# A fitted model's guesses for known or invented materials

Crystal  Space group  Method  Result
La6Cu9Sn3Hg4Pt8  P63/mmc  ML-DFT-r2SCAN  ε2^inter(3 eV) 11.2
rhombohedral Ca4PdO6  R-3c  ML-DFT-r2SCAN  electron Fröhlich parameter αe 4.0